tetragonal Pd3RhSr2Ge4 [P-4m2, tetragonal] was studied in ML-r2SCAN, where its colour CIELAB (L*) equals 82.4.
monoclinic Rh2Ni2Zr3S4 [Pm, monoclinic] was studied in ML-r2SCAN, where its elastic constant (C66) equals 58.6 GPa.
Within ML-r2SCAN, monoclinic Sn5Pd2Ag4 [P2/m, monoclinic] is found to have a plasmonic quality −ε1/ε2 at 633 nm of 1.00.
Within ML-r2SCAN, cubic CuRuTi2 [Fm-3m, cubic] is found to have a reflectance (633 nm) of 51.3 %.
Within ML-r2SCAN, orthorhombic InAg2SbS4 [Pmn21, orthorhombic] is found to have a vibrational free energy (1000 K) of -452 meV/atom.
Within ML-r2SCAN+rVV10 shifted to the HSE06 gap, triclinic CdC4N3H5Cl2 [P-1, triclinic] is found to have a Abbe number of 30.4.
SnSiO3 [R-3] was studied in ML-r2SCAN+rVV10, where its cohesive energy with spin-orbit coupling equals 5.76 eV/atom.
Within ML-r2SCAN+U, InTiV2O6 [R3] is found to have a Curie Weiss temperature of 36 K.